Surrogate-model predictions for materials that may not exist:

ML-DFT-r2SCAN run on trigonal TlYNbO2 (P-3m1, trigonal), neutral missing O atom (v_O), O-rich finished: defect formation enthalpy ΔHf = 5.82 eV
ML-r2SCAN+rVV10 run on monoclinic Zr8Bi2S (C2/m, monoclinic), neutral missing S atom (v_S), S-rich finished: defect formation enthalpy ΔHf = 4.52 eV
ML-r2SCAN+U run on cubic magnesium gallate (Fd-3m, cubic), neutral missing Mg atom (v_Mg), Mg-rich finished: defect formation enthalpy ΔHf = 9.83 eV
ML-DFT-r2SCAN run on Mn2Fe2BAs2 (I4/m), neutral Mn vacancy, Mn-rich finished: defect formation enthalpy ΔHf = 1.17 eV
ML-DFT-r2SCAN run on monoclinic Nd2CuRhO6 (P21/c, monoclinic), neutral missing Nd atom (v_Nd), Nd-rich finished: defect formation enthalpy ΔHf = 10.31 eV
ML-DFT-r2SCAN run on monoclinic Sc8RuIr2 (C2/m, monoclinic), neutral missing Ru atom (v_Ru), Ru-rich finished: defect formation enthalpy ΔHf = 2.74 eV
ML-DFT-r2SCAN run on Mo2GeB (P63/mmc), neutral B vacancy, B-rich finished: defect formation enthalpy ΔHf = 1.04 eV
ML-DFT-r2SCAN run on monoclinic Y5LiPt4 (C2/m, monoclinic), neutral missing Li atom (v_Li), Li-rich finished: defect formation enthalpy ΔHf = 1.01 eV
ML-r2SCAN+rVV10 run on orthorhombic yttrium monoselenide (Pmmm, orthorhombic), neutral missing Se atom (v_Se), Se-rich finished: defect formation enthalpy ΔHf = 4.49 eV
ML-r2SCAN+U run on monoclinic ZnTi2O2(NO4)2 (P21/c, monoclinic), neutral missing N atom (v_N), N-rich finished: defect formation enthalpy ΔHf = 3.48 eV
ML-DFT-r2SCAN run on tetragonal Co2FeSnSe4 (I-42m, tetragonal), neutral missing Se atom (v_Se), Se-rich finished: defect formation enthalpy ΔHf = 2.73 eV
ML-r2SCAN+rVV10 run on cubic In3AlSb4 (P-43m, cubic), neutral missing In atom (v_In), In-rich finished: defect formation enthalpy ΔHf = 2.73 eV
ML-DFT-r2SCAN run on Ca3Pt7Al2 (R-3m), neutral Ca vacancy, Ca-rich finished: defect formation enthalpy ΔHf = 2.93 eV
ML-DFT-r2SCAN run on Ti4VAl3 (P4/mmm), neutral Ti vacancy, Ti-rich finished: defect formation enthalpy ΔHf = 1.71 eV
ML-DFT-r2SCAN run on tetragonal Ba4AgHgGeSb (P4/mmm, tetragonal), neutral missing Ag atom (v_Ag), Ag-rich finished: defect formation enthalpy ΔHf = 0.17 eV
ML-r2SCAN+rVV10 run on ScAl7P8 (P3m1), neutral P vacancy, P-rich finished: defect formation enthalpy ΔHf = 4.12 eV
ML-DFT-r2SCAN run on tetragonal ScGeNbO6 (P42nm, tetragonal), neutral missing O atom (v_O), O-rich finished: defect formation enthalpy ΔHf = 4.98 eV
ML-DFT-r2SCAN run on monoclinic LiTi5N6 (C2/m, monoclinic), neutral missing N atom (v_N), N-rich finished: defect formation enthalpy ΔHf = 3.03 eV
ML-DFT-r2SCAN run on tetragonal KBa6Nb3O13 (P4mm, tetragonal), neutral missing O atom (v_O), O-rich finished: defect formation enthalpy ΔHf = 6.02 eV
ML-r2SCAN+rVV10 run on tetragonal Ag2ZnSiSe4 (I-4, tetragonal), neutral missing Si atom (v_Si), Si-rich finished: defect formation enthalpy ΔHf = 3.79 eV
ML-DFT-r2SCAN run on CsLu2CuS4 (Cmcm), neutral S vacancy, S-rich finished: defect formation enthalpy ΔHf = 4.04 eV
ML-DFT-r2SCAN run on triclinic La4Hf3O12 (P-1, triclinic), neutral missing O atom (v_O), O-rich finished: defect formation enthalpy ΔHf = 6.57 eV
ML-DFT-r2SCAN run on Ca2AuGe3 (Fmmm), neutral Ca vacancy, Ca-rich finished: defect formation enthalpy ΔHf = 3.02 eV
ML-r2SCAN+rVV10 run on tetragonal LiMn2As (P-4m2, tetragonal), neutral missing Mn atom (v_Mn), Mn-rich finished: defect formation enthalpy ΔHf = 0.38 eV
ML-DFT-r2SCAN run on monoclinic TlCoNbSe3 (P21/m, monoclinic), neutral missing Se atom (v_Se), Se-rich finished: defect formation enthalpy ΔHf = 2.60 eV
ML-DFT-r2SCAN run on tetragonal SrMnGa3 (I-4m2, tetragonal), neutral missing Mn atom (v_Mn), Mn-rich finished: defect formation enthalpy ΔHf = 0.83 eV
ML-DFT-r2SCAN run on tetragonal Li3Y3Sc7Ti3S18 (P4mm, tetragonal), neutral missing S atom (v_S), S-rich finished: defect formation enthalpy ΔHf = 4.41 eV
ML-r2SCAN+rVV10 run on tetragonal Rb4Ag2Se (I-42d, tetragonal), neutral missing Ag atom (v_Ag), Ag-rich finished: defect formation enthalpy ΔHf = -0.02 eV
ML-r2SCAN+rVV10 run on monoclinic Y4SnTe4 (C2/m, monoclinic), neutral missing Te atom (v_Te), Te-rich finished: defect formation enthalpy ΔHf = 3.81 eV
ML-DFT-r2SCAN run on CoPt2Be3 (P-3m1), neutral Co vacancy, Co-rich finished: defect formation enthalpy ΔHf = 0.98 eV
ML-DFT-r2SCAN run on Sn7W8TcO32 (P2/c), neutral O vacancy, O-rich finished: defect formation enthalpy ΔHf = 4.08 eV
ML-DFT-r2SCAN run on monoclinic BaLaPbIrO6 (Pc, monoclinic), neutral missing O atom (v_O), O-rich finished: defect formation enthalpy ΔHf = 2.81 eV